Crystal	Space group	Case	Functional	Remark	Result
Ni2O3	P2/m, monoclinic	point defect Mg_{O}, in the growth environment that most promotes this defect	ML-r²SCAN with HSE06 band edges	further charges may be stable	E_form (EF at midgap) 3.82 eV
ordered Cd0.5Zn0.5Te	I-42d, tetragonal	point defect Li_{Zn}, in the growth environment that most promotes this defect	ML-r²SCAN+rVV10 with HSE06 band edges	further charges may be stable	E_form (EF at midgap) -0.02 eV
Sr2SiO4	Pnma, orthorhombic	point defect N_{O}, in the growth environment that most promotes this defect	ML-r²SCAN with HSE06 band edges	further charges may be stable	E_form (EF at midgap) 1.79 eV
Si(CN2)2	Pn-3m, cubic	point defect H_{i}	an ML model of the study of a defect (r²SCAN, against HSE06's band edges)	further charges may be stable	formation energy of the defect with the Fermi level at mid-gap, under growth conditions that favour it 1.91 eV
Cs3Gd(PO4)2	P-42m, tetragonal	point defect F_{O}, in the growth environment that most promotes this defect	ML-r²SCAN with HSE06 band edges	further charges may be stable	E_form (EF at midgap) 0.83 eV
Ca2TiO4	Pnma, orthorhombic	point defect H_{i}, in the growth environment that most promotes this defect	ML-r²SCAN with HSE06 band edges	further charges may be stable	E_form (EF at midgap) 0.90 eV
ScAlTeO6	P-31c, trigonal	point defect Ni_{Sc}, in the growth environment that most promotes this defect	ML-r²SCAN with HSE06 band edges	further charges may be stable	E_form (EF at midgap) 0.88 eV
CsTeSe3	P2_1/c, monoclinic	point defect S_{Se}, in the growth environment that most promotes this defect	ML-r²SCAN+rVV10 with HSE06 band edges	further charges may be stable	E_form (EF at midgap) 0.01 eV
Ruddlesden-Popper Ca3Ti2O7	-	point defect H_{i}, in the growth environment that most promotes this defect	ML-r²SCAN with HSE06 band edges	further charges may be stable	E_form (EF at midgap) -0.08 eV
Dy2O3	P-3m1, trigonal	point defect Y_{Dy}, in the growth environment that most promotes this defect	ML-r²SCAN with HSE06 band edges	further charges may be stable	E_form (EF at midgap) 0.26 eV
Pb2Ti3O8	C2/m, monoclinic	point defect Eu_{Pb}	an ML model of the study of a defect (r²SCAN+rVV10, against HSE06's band edges, with one trapped carrier's self-interaction removed)	further charges may be stable	formation energy of the defect with the Fermi level at mid-gap, under growth conditions that favour it -0.03 eV
CuVO3	R-3, rhombohedral	point defect Mg_{Cu}, in the growth environment that most promotes this defect	ML-r²SCAN with HSE06 band edges	further charges may be stable	E_form (EF at midgap) 0.27 eV